Estimates, from a fitted model

# ML-estimated band gap [electron volts]; ML-estimated volume per atom [Å^3]; ML-estimated coefficient of linear thermal expansion [10⁻⁶/K]; ML-estimated bulk modulus K [gigapascals]
ErScS3 (space group Pnma) | 2.19 21.0 11.5 81
Sr4SnO6 | 4.13 15.37 11.8 101
Na4Gd8SiAg8O20 | 3.02 14.63 11.8 101
BaLi2SiSe4 | 3.21 24.9 17.1 37.6
VAsPb4O8 | 2.70 16.30 15.7 44.2
Mg0.8Li0.1Sc0.02Al0.08SiO3 | 7.95 10.66 6.9 130
KPPbO4 | 4.45 15.51 21.0 36.3
Tb2CrGaO6 | 3.25 11.26 9.1 191
P2Rh0.9Ru0.1 | 0.85 14.81 7.1 188
Cd0.2Ga0.8As0.8Te0.2 | 1.11 24.6 6.7 67
Sr2TiTe2Se2 | 0.40 29.1 18.3 42.0
SrMnSi2O6 | 5.12 12.26 10.5 93
Zn0.07Al0.94Te0.06As0.93 | 2.09 23.0 4.8 73
Sr3As2O0.08S7.92 | 2.43 25.0 16.0 35.6
BaMnH9 | 2.61 9.97 19.8 27.2
Cs2NaBiSe3Cl18 | 2.72 29.0 35.1 12.9